Learned estimates of DFT results for materials that may not exist (not simulated directly)

With ML-r2SCAN+U+rVV10, we obtain for Ni4V2O9 [Pbcn] a magnetic polarization J of 0.000 T. With ML-r2SCAN meta-GGA, we obtain for Mg17Cr3Ga8Co18Pt [Cmcm] a product of electrical resistivity ρ and carrier mean free path λ of 26.8 ×10⁻¹⁶ Ω m². With ML-r2SCAN meta-GGA, we obtain for LaTaMn4V4Rh10 [P1] a C33 of 258 GPa. With ML-r2SCAN meta-GGA, we obtain for Zn5AlB2 [Immm] a density of states at the Fermi level of 0.214 per eV per atom. With ML-r2SCAN meta-GGA, we obtain for BaCa2HfTi2Ge6 [P4/mmm] an interband ε2 at 5 eV of 9.2. With ML-r2SCAN shifted to the HSE06 gap with spin–orbit coupling, we obtain for Sr2SbH [P4/nmm] a n (E ∥ c, λ = 589 nm) of 3.37. Calculations on V2CAs MAX phase with ML-r2SCAN meta-GGA yield an interband ε2 at 0.5 eV of 50. With ML-r2SCAN with spin–orbit coupling, we obtain for K2La2CeS6 [C2/m] a SOC-induced spin-splitting parameter α (conduction band) of 0.0000 eV Å. Calculations on InS [P63/mmc] with ML-r2SCAN+rVV10 and r2SCAN yield an intensity of the strongest IR band of 474 km/mol. Calculations on Ba3(BiO3)2 [R-3c] with ML-r2SCAN meta-GGA yield a polaron binding energy E_pol (electron) of 210 meV. With ML-r2SCAN meta-GGA, we obtain for AgSnTaO5 [P1] a Δn of 0.063. With ML-r2SCAN meta-GGA, we obtain for CaMo2O7 [C2/c] an index of refraction (n) of 1.76. With ML-r2SCAN+rVV10, we obtain for Sr3Bi2 [P-3m1] a predicted ∂Eg/∂(ln V) of 2.31 eV. Calculations on CoRhGe2 [Pmm2] with ML-r2SCAN meta-GGA yield an average volume per atom of 14.1 Å3/atom. Calculations on Sc2Zr2O7 [P1] with ML-r2SCAN meta-GGA yield a zero-point vibrational energy of 67.8 meV/atom. With ML-r2SCAN+U, we obtain for Ge2PdO6 [Cc] a mass density of 5.78 g/cc.